Surrogate-model predictions

formula; method; interfacial work of separation [J m-2]
film of orthorhombic YF3(101) on tetragonal Ga2Te5(100); ML-predicted r2SCAN+rVV10; 0.37
P21/c Pd7Se2(001) on Pm-3m ThTe(100); ML-predicted r2SCAN+rVV10; 4.97
film of cubic ErNiSb(110) on 2H delafossite AgAlO2(10-10); ML-predicted r2SCAN+rVV10; 1.56
film of rhombohedral CaPtF6(01-12) on hexagonal ZnO(11-20); ML-predicted r2SCAN+rVV10; 0.96